Machine-learning estimates, not calculations

Task: estimate the surrogate r2SCAN+rVV10 result for cubic SrS(100) covered by orthorhombic CaBr₂(100).
Answer: W_sep 0.48 J m-2

Task: estimate the surrogate r2SCAN+rVV10 result for orthorhombic SrRuO₃(010) covered by hexagonal Hf₅Si₃(0001).
Answer: W_sep 5.02 J m-2

Q: What does surrogate r2SCAN+rVV10 give for cubic Ag₂O(110) covered by cubic LaTe(100) (remark: this method failed a lab check: work of separation)?
A: The W_sep is 3.18 J m-2.

Q: What does surrogate r2SCAN+rVV10 give for TaN(101̄0) (P6̄m2) covered by tetragonal MoSi₂(001)?
A: The W_sep is 1.93 J m-2.

Task: estimate the surrogate r2SCAN+rVV10 result for a Cr(110)/Ni₂B(101) stack (remark: this method has passed no lab check, and failed one on pairs that react).
Answer: W_sep 4.58 J m-2

Q: What does surrogate r2SCAN+rVV10 give for delafossite PtCoO₂(011̄2) covered by β′-TaRu(110)?
A: The W_sep is 3.91 J m-2.

Task: estimate the surrogate r2SCAN+rVV10 result for Pm-3m YbIn(111) on Pnma GdAlO3(110) (remark: this method failed a lab check: work of separation).
Answer: W_sep 1.32 J m-2

Q: What does surrogate r2SCAN+rVV10 give for tetragonal KAgO(110) covered by cubic Ir(100) (remark: this method failed a lab check: work of separation)?
A: The W_sep is 1.09 J m-2.

Task: estimate the surrogate r2SCAN+rVV10 result for fcc Au(110) covered by L12 NbIr₃(110).
Answer: W_sep 3.5 J m-2

Q: What does surrogate r2SCAN+rVV10 give for cubic ZrN(100) covered by fcc Ni(100)?
A: The W_sep is 2.99 J m-2.

Task: estimate the surrogate r2SCAN+rVV10 result for hcp Os(0001) covered by body-centered tetragonal In(001).
Answer: W_sep 2.88 J m-2

Task: estimate the surrogate r2SCAN+rVV10 result for orthorhombic LaCrO₃(110) covered by bcc Nb(110) (remark: this method failed a lab check: work of separation).
Answer: W_sep 2.67 J m-2

Task: estimate the surrogate r2SCAN+rVV10 result for rhombohedral Y₂C(0001) covered by fluorite-type PrH₂(111).
Answer: W_sep 1.38 J m-2

Q: What does surrogate r2SCAN+rVV10 give for cubic AuZn(110) covered by orthorhombic BaPd(010)?
A: The W_sep is 1.48 J m-2.

Task: estimate the surrogate r2SCAN+rVV10 result for Im-3m Nb(111) on P6/mmm ScB2(10-11).
Answer: W_sep 3.64 J m-2

Task: estimate the surrogate r2SCAN+rVV10 result for orthorhombic Rb₂S₃(010) covered by tetragonal SnO(001).
Answer: W_sep 0.27 J m-2

Q: What does surrogate r2SCAN+rVV10 give for monoclinic Ga₄GeO₈(001) covered by orthorhombic V₆Si₅(010) (remark: this method failed a lab check: work of separation)?
A: The W_sep is 2.32 J m-2.

Task: estimate the surrogate r2SCAN+rVV10 result for Fm-3m CoSi2(110) on Fd-3m LaRh2(111).
Answer: W_sep 3.09 J m-2

Q: What does surrogate r2SCAN+rVV10 give for Co(0001) on Hf-ended SrHfO3(101) (orthorhombic perovskite structure) (remark: this method failed a lab check: a work of adhesion's change between two substrates)?
A: The W_sep is 1.67 J m-2.

Task: estimate the surrogate r2SCAN+rVV10 result for Ccce AuSn4(010) on R-3m As(0001).
Answer: W_sep 0.54 J m-2

Q: What does surrogate r2SCAN+rVV10 give for tetragonal Mo₃B₂(201) covered by rock-salt TbAs(100)?
A: The W_sep is 2.29 J m-2.

Q: What does surrogate r2SCAN+rVV10 give for monoclinic LuNbO₄(010) covered by AuCu3-type TmIn₃(100) (remark: this method failed a lab check: work of separation)?
A: The W_sep is 1.03 J m-2.

Q: What does surrogate r2SCAN+rVV10 give for orthorhombic Sn₂S₃(001) covered by hexagonal MnAs(101̄0) (remark: this method failed a lab check: work of separation)?
A: The W_sep is 0.65 J m-2.

Q: What does surrogate r2SCAN+rVV10 give for spinel ZnRh₂O₄(110) covered by fcc Ag(100) (remark: this method failed a lab check: work of separation)?
A: The W_sep is 1.94 J m-2.